Surrogate-model predictions

Q: What does ML-HSE06 give for the nearest-neighbour configuration of a single La atom replacing Ce and substitutional C on the Ce site in ceria (CeO2) (space group Fm-3m)?
A: The binding energy for C_Ce(+2) + La_Ce(-1) → C_Ce–La_Ce(+1) is 1.15 eV.

Q: What does estimated HSE06 give for a complex of gallium substituting for calcium and a vacancy on the fluorine site in alpha-CaF2?
A: The charge-conserving binding energy for Ga_Ca(-1) + v_F(0) → Ga_Ca–v_F(-1) is 1.03 eV.